Estimated by a model fitted to DFT

With ML-predicted HSE06, we obtain for the Mg_Si-O_i pair in quartz (SiO2) (space group P3221) (remark: shallow levels aren't counted) a location of ε(+2/+1) above the valence band edge of 0.98 eV.
With ML-HSE06, we obtain for the Sn_Al substitutional defect next to Sn occupying one Al site in alpha-Al2O3 (space group R-3c) a binding energy (positive if they attract) (Fermi level at the conduction band's bottom) of 0.12 eV.
Calculations on F on O's site next to interstitial Zn in wurtzite ZnO with estimated HSE06 yield an equilibrium binding energy at mid-gap of -1.17 eV.
With estimated HSE06, we obtain for Ti on the C site beside a Sb atom occupying a Si site in 4H-SiC a binding energy of the pair in charge state +2 of 0.01 eV.
Calculations on Ag on In's site next to interstitial H in bixbyite In2O3 with estimated HSE06 yield a pair binding energy at total charge +1 of 0.53 eV.
Calculations on the Mo interstitial in charge state +1 in Ga2O3 (β-phase) with ML-r2SCAN yield a hopping barrier for long-range diffusion of 0.72 eV.
With ML-estimated HSE06, we obtain for the first-neighbour pair formed by the Ge_W substitutional defect and one Cl atom in place of a host Se atom in 2H-WSe2 a binding energy (positive if they attract) (Cl_Se(+1) + Ge_W(-2) → Cl_Se–Ge_W(-1)) of 1.3 eV.
Calculations on a complex of a Ba atom occupying a Hf site and substitutional La on the Hf sublattice in monoclinic HfO2 (space group P21/c) with ML-estimated HSE06 yield a binding energy of the neutral pair of 0.7 eV.
Calculations on P substituting for N next to an Y atom occupying a Ga site in wurtzite GaN with ML-HSE06 yield a pair binding energy (P_N(+1) + Y_Ga(0) + 3 h⁺ → P_N–Y_Ga(+4)) of 0.2 eV.
Calculations on the Fe_In-Si_O complex in crystalline InGaZnO4, with Ga and Zn ordered in rows with estimated HSE06 (remark: shallow levels aren't counted) yield a 0/-1 thermodynamic level (from VBM) of 2.49 eV.
With ML-estimated HSE06, we obtain for Pd in place of one Si atom beside an Ag atom occupying a Si site in diamond cubic Si (space group Fd-3m) (remark: shallow levels aren't counted) a transition level above valence band (+1/0) of 0.32 eV.
Calculations on N substituting for O next to S replacing an O atom in alpha-quartz GeO2 (space group P3121) with ML-estimated HSE06 yield a fixed-charge binding energy (q = +3) of 1.27 eV.
With estimated r2SCAN, we obtain for F_Te + V_Te complex in charge state +3 in ZnTe (space group F-43m) (zinc-blende) a migration barrier of 1.38 eV.
With surrogate HSE06, we obtain for Ca on the Ga sublattice with F at an interstitial site as its nearest neighbour in zinc-blende GaAs (space group F-43m) a neutral-state association energy of 1.06 eV.
Calculations on an extra Mn atom between lattice sites directly beside Lu occupying one Zr site in HfZrO4 (space group Pc) (an ordered alloy) with estimated HSE06 (remark: shallow levels aren't counted) yield a ε(+1/0) − E_V of 2.97 eV.
With ML-predicted HSE06 hybrid DFT, we obtain for interstitial vanadium diffusion in zirconium(IV) silicate (ZrSiO4) (space group I4_1/amd, No. 141) (zircon-type, +3 charge state) a migration barrier of 0.73 eV.
Calculations on a Ni atom at an interstitial site beside a Nb_W substitution in 2H-WS2 with surrogate HSE06 (remark: shallow levels aren't counted) yield a CBM-referenced depth of ε(0/-1) of 0.34 eV.
With ML-predicted HSE06, we obtain for substitutional Mn on the Al site immediately neighbouring one Hf atom in place of a host Al atom in wurtzite AlN (remark: shallow levels aren't counted) a position of the +1/0 level above the VBM of 1.75 eV.
With ML-HSE06, we obtain for S on O's site next to interstitial Cl in wurtzite BeO (remark: shallow levels aren't counted) a transition level above valence band (+3/+2) of 0.44 eV.
Calculations on Mg replacing a Sn atom paired with Mg on the Sn site in rutile SnO2 with estimated HSE06 yield a binding energy evaluated at the valence band's top of 1.01 eV.
With ML-estimated HSE06, we obtain for Re at a site normally held by B directly beside B substituting for N in bulk hexagonal BN (remark: shallow levels aren't counted) a ε(-1/-2) referenced to the valence band edge of 5.3 eV.
With estimated HSE06, we obtain for a Be atom occupying a C site paired with a N interstitial in diamond a binding energy of the complex formed via Be_C(+1) + N_i(+1) → Be_C–N_i(+2) of 5.42 eV.
With ML-estimated HSE06, we obtain for a single Cl atom replacing O with one Ti atom in place of a host La atom as its nearest neighbour in hexagonal La2O3 (space group P-3m1) a binding energy for E_F pinned at mid-gap of 0.63 eV.